At the ML-r2SCAN meta-GGA level, Pr3O4Br (space group Cmcm) (at 300 K) shows an isotopically pure lattice thermal conductivity of 4.3 W/(m K).
According to ML-r2SCAN meta-GGA, Na2CaO2 (space group Immm) (at 300 K) has an isotopically pure lattice thermal conductivity of 9.5 W/(m K).
According to ML-r²SCAN+U, Ba2Fe2S5 (space group Imma) (at 300 K) has an isotopically pure lattice thermal conductivity of 1.20 W/(m K).
According to ML-r2SCAN meta-GGA, K3Na(SeS)(CO3) (space group P31m) has a mean κ_lat at room temperature with no phonon–isotope scattering (r2SCAN phonon BTE) of 0.85 W/(m K).
At the ML-r2SCAN meta-GGA level, Bi2Mn2O7 (space group Fd-3m) (at 300 K) shows an isotopically pure lattice thermal conductivity of 2.24 W/(m K).
At the ML-r²SCAN+U level, Ca2Co(GaO3)2 (space group P21) (at 300 K) shows an isotopically pure lattice thermal conductivity of 2.67 W/(m K).
According to ML-r2SCAN meta-GGA, BaCaGa2SeS3 (space group P-1) (at 300 K) has an isotopically pure lattice thermal conductivity of 1.80 W/(m K).
According to ML-r2SCAN meta-GGA, LiCuO (space group I4/mmm) (at 300 K) has an isotopically pure lattice thermal conductivity of 8.0 W/(m K).
According to ML-r2SCAN meta-GGA, RbNaAlNbO5 (space group P4/nmm) (at 300 K) has an isotopically pure lattice thermal conductivity of 3.4 W/(m K).
According to ML-r2SCAN meta-GGA, CaSi2O5 (space group Cmce) has a mean κ_lat at room temperature with no phonon–isotope scattering (r2SCAN phonon BTE) of 7.7 W/(m K).
At the ML-r²SCAN+rVV10 level, Zn2TeSe (space group R3m) shows a mean κ_lat at room temperature with no phonon–isotope scattering (r2SCAN phonon BTE) of 12.4 W/(m K).
According to ML-r²SCAN+U, Ca3MgTiO6 (space group R-3c) (at 300 K) has an isotopically pure lattice thermal conductivity of 4.3 W/(m K).
At the ML-r2SCAN meta-GGA level, Li3Cd8VS12 (space group P-4) (temperature: 300) shows a mean κ_lat at room temperature with no phonon–isotope scattering (r2SCAN phonon BTE) of 3.3 W/(m K).
At the ML-r2SCAN meta-GGA level, Rb2MgHF3 (space group Immm) (at 300 K) shows an isotopically pure lattice thermal conductivity of 3.4 W/(m K).
At the ML-r2SCAN meta-GGA level, ZnCdGa4Ge2P8 (space group R3m) (temperature: 300) shows a mean κ_lat at room temperature with no phonon–isotope scattering (r2SCAN phonon BTE) of 28.5 W/(m K).
At the ML-r2SCAN meta-GGA level, MnGe3O8 (space group P-1) shows a mean κ_lat at room temperature with no phonon–isotope scattering (r2SCAN phonon BTE) of 26.6 W/(m K).
According to ML-r2SCAN meta-GGA, Sr2Cu3O4Cl2 (space group I4/mmm) (at 300 K) has an isotopically pure lattice thermal conductivity of 3.7 W/(m K).
At the ML-r2SCAN meta-GGA level, C11H11NO3S (space group P-1) shows a mean κ_lat at room temperature with no phonon–isotope scattering (r2SCAN phonon BTE) of 1.50 W/(m K).
At the ML-r2SCAN meta-GGA level, FeAu2CrS4 (space group P-3m1) shows a mean κ_lat at room temperature with no phonon–isotope scattering (r2SCAN phonon BTE) of 20.3 W/(m K).
According to ML-r2SCAN meta-GGA, Na6Ba2SrTe6 (space group P-3m1) (at 300 K) has an isotopically pure lattice thermal conductivity of 2.07 W/(m K).
At the ML-r²SCAN+rVV10 level, Cs8ScIn7Te16 (space group I-42d) (at 300 K) shows an isotopically pure lattice thermal conductivity of 0.282 W/(m K).
At the ML-r2SCAN meta-GGA level, La2GeTaN5 (space group Cmc21) (temperature: 300) shows a mean κ_lat at room temperature with no phonon–isotope scattering (r2SCAN phonon BTE) of 4.4 W/(m K).
At the ML-r2SCAN meta-GGA level, Ba4ZnSi2N6 (space group Fddd) (at 300 K) shows an isotopically pure lattice thermal conductivity of 2.44 W/(m K).
At the ML-r²SCAN+U level, BaSb2O6 (space group Fddd) (at 300 K) shows an isotopically pure lattice thermal conductivity of 6.6 W/(m K).
At the ML-r2SCAN meta-GGA level, BiSbTeS2 (space group P3) (temperature: 300) shows a mean κ_lat at room temperature with no phonon–isotope scattering (r2SCAN phonon BTE) of 1.09 W/(m K).
According to ML-r2SCAN meta-GGA, BeMnSi2O6 (space group C2/c) (at 300 K) has an isotopically pure lattice thermal conductivity of 7.3 W/(m K).
At the ML-r²SCAN+rVV10 level, Si2SeS3 (space group Cccm) (at 300 K) shows an isotopically pure lattice thermal conductivity of 7.0 W/(m K).
At the ML-r2SCAN meta-GGA level, C5H7N3S (space group P21/c) shows a mean κ_lat at room temperature with no phonon–isotope scattering (r2SCAN phonon BTE) of 1.55 W/(m K).
According to ML-r²SCAN+rVV10, CaB2Se2S2 (space group P2/m) has a mean κ_lat at room temperature with no phonon–isotope scattering (r2SCAN phonon BTE) of 2.28 W/(m K).
According to ML-r2SCAN meta-GGA, C10H8N2O3S (space group P-1) (temperature: 300) has a mean κ_lat at room temperature with no phonon–isotope scattering (r2SCAN phonon BTE) of 1.62 W/(m K).
According to ML-r2SCAN meta-GGA, PbHf3O7 (space group Cmcm) has a mean κ_lat at room temperature with no phonon–isotope scattering (r2SCAN phonon BTE) of 2.60 W/(m K).
According to ML-r2SCAN meta-GGA, Sm2(CN2)3 (space group C2/m) (at 300 K) has an isotopically pure lattice thermal conductivity of 8.3 W/(m K).